Estimates for ideal, clean interfaces

With ML-predicted r2SCAN+rVV10, we obtain for R-3c LaAlO3(01-12) on Fm-3m CeO2(110) a W$_{sep}$ of 1.31 J/m^2.
Calculations on a Bi$_{2}$Te$_{3}$ (0001)/Pb$_{2}$OClF (111) junction with ML-predicted r2SCAN+rVV10 yield a W$_{sep}$ of 0.25 J/m^2.
With ML-predicted r2SCAN+rVV10, we obtain for Cmcm CaTi2O4(001) on Pm-3n Mo3Ge(100) a W$_{sep}$ of 2.13 J/m^2.
Calculations on Cmcm La3TaO7(001) on R3m GeTe(11-20) with ML-predicted r2SCAN+rVV10 yield a W$_{sep}$ of 0.76 J/m^2.
With ML-predicted r2SCAN+rVV10, we obtain for a TmTl (110)/MnTiO$_{3}$ (0001) junction (remark: this method failed a lab check: work of separation) a W$_{sep}$ of 2.03 J/m^2.
Calculations on P63/mmc Pt2B(0001) on F-43m GaSb(110) with ML-predicted r2SCAN+rVV10 (remark: this method failed a lab check: work of separation) yield a W$_{sep}$ of 2.07 J/m^2.
With ML-predicted r2SCAN+rVV10, we obtain for a Dy$_{2}$O$_{3}$ (110)/Gd$_{2}$O$_{3}$ (110) junction a W$_{sep}$ of 2.59 J/m^2.
With ML-predicted r2SCAN+rVV10, we obtain for a LuNiSb (110)/AgGaTe$_{2}$ (110) junction a W$_{sep}$ of 1.74 J/m^2.